Q: What does ML-RPBE give for the (123) surface of Ti5VIr6 (Immm)?
A: The ΔE_Cl (RPBE) is -1.71 eV.

Q: What does ML-r²SCAN give for the (112) face of LiPd₂Tl (I4/mmm, #139)?
A: The ΔE_H* (r2SCAN) is -0.57 eV.

Task: estimate the ML-r²SCAN result for the (100) surface of NiMo6Pt (Pm).
Answer: OH adsorption energy (r2SCAN) -1.43 eV

Task: estimate the ML-RPBE result for the (01-12) surface of SrNi2V2O8 (R-3).
Answer: ΔE_H (RPBE) -0.06 eV

Task: estimate the ML model of the study of adsorption in HSE06 (starting from r2SCAN's structures) result for the (001) face of Zn₃InN₃ (Pmn2₁, #31).
Answer: O adsorption energy (HSE06) 2.02 eV

Q: What does ML-RPBE give for the (101̄) face of Tl₂CeSe₃ (P2₁/m, #11)?
A: The *CO adsorption energy ΔE from RPBE is 0.02 eV.

Q: What does an ML model of the study of adsorption in HSE06+D4 (starting from r2SCAN's structures) give for the (110) face of MoSn₂ (I4/mmm, #139)?
A: The adsorption energy E_ads of CO calculated using HSE06 with the D4 dispersion correction is -2.21 eV.

Q: What does ML-RPBE give for the (101) face of TbNiSn (Pnma, #62)?
A: The ΔE_C (RPBE) is 2.33 eV.

Q: What does an ML model of the study of adsorption in HSE06 (starting from r2SCAN's structures) give for the (001) face of Fe₂CoSi (Pmmm, #47)?
A: The H adsorption energy (HSE06) is -0.67 eV.

Q: What does ML-RPBE give for the (001) surface of Sc2NiAg (Amm2)?
A: The *OOH adsorption energy ΔE from RPBE is 1.83 eV.

Q: What does ML-r²SCAN give for the (111) face of CaScTl₂ (Fm3̄m, #225)?
A: The ΔE_H* (r2SCAN) is -0.52 eV.

Q: What does an ML model of the study of adsorption in HSE06 (starting from r2SCAN's structures) give for the (01-14) surface of La5Au2Bi3Sn2 (P-3m1)?
A: The O adsorption energy (HSE06) is -1.84 eV.

Q: What does ML-RPBE give for the (011) face of CeCo₂Ga (Pmma, #51)?
A: The ΔE_H (RPBE) is -0.41 eV.

Task: estimate the ML-r²SCAN result for the (114) face of CaPt₅Ga₂ (I4/mmm, #139).
Answer: ΔE_O* (r2SCAN) 0.39 eV

Task: estimate the ML model of the study of adsorption in HSE06 (starting from r2SCAN's structures) result for the (100) face of Co₃NbTe₄ (P4̄3m, #215).
Answer: H adsorption energy (HSE06) 0.44 eV

Task: estimate the ML model of the study of adsorption in HSE06 (starting from r2SCAN's structures) result for the (101̄) face of Ge₇Si (Pm, #6).
Answer: H adsorption energy (HSE06) -0.46 eV

Q: What does ML-RPBE give for the (111) face of Ti₂Ta₃Ni₁₃S₂ (P4̄m2, #115)?
A: The ΔE_O (RPBE) is -0.97 eV.

Q: What does ML-RPBE give for the (121) face of V₃As (Pnma, #62)?
A: The ΔE_H (RPBE) is -1.07 eV.

Q: What does ML-RPBE give for the (111) face of Pd₃In (Pm3̄m, #221)?
A: The ΔE_H (RPBE) is -0.42 eV.

Task: estimate the ML model of the study of adsorption in HSE06 (starting from r2SCAN's structures) result for the (21-30) surface of TiNbAl2B7 (P-6m2).
Answer: O adsorption energy (HSE06) -2.05 eV

Q: What does an ML model of the study of adsorption in HSE06+D4 (starting from r2SCAN+rVV10's structures) give for the (101̄2) face of TbAgPr (P6₃mc, #186)?
A: The adsorption energy of hydrogen from HSE06 with the D4 dispersion correction is -1.09 eV.

Q: What does ML-r²SCAN give for the (013) face of Ta₂VSb (Ama2, #40)?
A: The ΔE_N* (r2SCAN) is -2.84 eV.

Q: What does an ML model of the study of adsorption in HSE06+D4 (starting from r2SCAN's structures) give for the (0001) face of WRh₃ (P6₃/mmc, #194)?
A: The adsorption energy of hydrogen from HSE06 with the D4 dispersion correction is -1.01 eV.

Task: estimate the ML-RPBE result for the (11-2) surface of Y4Hf6Cr3Si10W2 (Cm).
Answer: ΔE_H (RPBE) -0.99 eV

Q: What does ML-r²SCAN give for the (0001) face of Mn₇Ge₄ (P6₃/mmc, #194)?
A: The ΔE_H* (r2SCAN) is -0.63 eV.

Q: What does ML-r²SCAN give for the (21-37) surface of Al2InFe6Rh (R-3m)?
A: The H₂O adsorption energy (r2SCAN) is -0.59 eV.

Q: What does ML-RPBE give for the (110) face of MnFe₄Al₃ (Im3̄m, #229)?
A: The ΔE_H (RPBE) is -0.56 eV.

Q: What does an ML model of the study of adsorption in HSE06 (starting from r2SCAN's structures) give for the (001) face of Cs₇AsTe₂ (Cm, #8)?
A: The S adsorption energy (HSE06) is -1.41 eV.

Task: estimate the ML model of the study of adsorption in HSE06 (starting from r2SCAN's structures) result for the (001) face of LaAg₁₁Zn (C2/m, #12).
Answer: H adsorption energy (HSE06) -0.21 eV

Task: estimate the ML-BEEF-vdW, on RPBE's structures result for the (10-11) surface of MnAu5C3Sb3As6 (P-3).
Answer: OH adsorption energy (BEEF-vdW) -0.10 eV

Task: estimate the ML-RPBE result for the (111) surface of Ti6GaCN2 (F-43m).
Answer: ΔE_H (RPBE) -1.18 eV

Task: estimate the ML model of the study of adsorption in HSE06+D4 (starting from r2SCAN's structures) result for the (100) face of CaLaMgScV₃O₈ (C2, #5).
Answer: adsorption energy of hydrogen from HSE06 with the D4 dispersion correction -0.52 eV